Estimates for ideal, clean interfaces

| compound | theory | interfacial work of separation [J/m2] |
|---|---|---|
| Rh (110) (Fm-3m) deposited on Na (110) (Im-3m) | ML-predicted r²SCAN+rVV10 | 1.9 |
| DyCl$_{3}$ (010) (Cmcm) deposited on SnS (100) (Pnma) | ML-predicted r²SCAN+rVV10 | 0.3 |